Estimated by a model fitted to DFT

{"formula": "hexagonal SrAgP (101̄2) on top of trigonal HfSe₂ (0001)", "xc": "surrogate r2SCAN+rVV10", "ideal work of separation [J/m^2]": 0.69}
{"formula": "I4/m Nb5Se4(110) on R-3m NaInSe2(11-20)", "xc": "surrogate r2SCAN+rVV10", "remark": "this method failed a lab check: work of separation", "ideal work of separation [J/m^2]": 0.91}
{"formula": "R-3m NaHoS2(10-14) on P-3m1 CaCd2Sb2(0001)", "xc": "surrogate r2SCAN+rVV10", "ideal work of separation [J/m^2]": 0.62}
{"formula": "bcc Mo (110) on top of zinc-blende BeTe (111)B", "xc": "surrogate r2SCAN+rVV10", "remark": "this method failed a lab check: work of separation", "ideal work of separation [J/m^2]": 1.84}